Values estimated by a neural network for known or invented materials

When Bi3B2P2O10F5 (P-1, #2) is calculated with ML-DFT-r2SCAN, the electron effective mass is 2.05 electron masses.
We ran ML-DFT-HSE06 on the O_i defect in copper gallium oxide (R-3m, #166) (remark: further charges may be stable) and found that its transition level above valence band (+1/0) is 0.67 eV.
We ran ML-r2SCAN+U+rVV10 and HSE06 on CrAu2FeO4 (R-3m, #166) and found that its static dielectric constant is 13.0.
When the VNbHf (013) surface (Imma, #74) is calculated with an ML model of the study of adsorption in HSE06 (starting from r2SCAN's structures), the adsorption energy of Cl by HSE06 is -2.95 eV.
We ran ML-DFT-r2SCAN on ordered W1.5Mo1.5Al (R32, #155) and found that its plasma frequency is 3.89 eV.
When glassy SnO2-Al2O3-GeO2 (molar ratio 81.5:8.7:9.8) is calculated with ML-DFT-r2SCAN (remark: a learned potential made the glass), the static dielectric constant is 13.5.
We ran ML-DFT-r2SCAN on glassy Si0.78Al0.22O0.55N0.89 (remark: a learned potential made the glass) and found that its static dielectric constant is 7.7.
We ran ML-r2SCAN+rVV10 on the ZnAl2O4 (001) (spinel type)/CoAl (110) interface (remark: this method failed a lab check) and found that its work of separation is 0.99 J/m².
We ran ML-r2SCAN with HSE06's shift on glassy Si0.63Ca0.32Y0.05O0.92N0.49 (remark: a learned potential made the glass; this method failed a lab check) and found that its predicted Tauc gap is 5.13 eV.
When glassy S48Ge34Se18 is calculated with ML-r2SCAN with HSE06's shift (remark: a learned potential made the glass; this method failed a lab check), the predicted Tauc gap is 1.99 eV.
When the Cu4O (001) surface (Cmce, #64) is calculated with an ML model of the study of adsorption in HSE06+D4 (starting from r2SCAN+rVV10's structures), the adsorption energy of S by HSE06+D4 is -1.08 eV.
We ran ML-DFT-r2SCAN on InZr on amorphous ZrO2 (remark: a learned potential made the glass; this method failed a lab check) and found that its effective work function is 3.77 eV.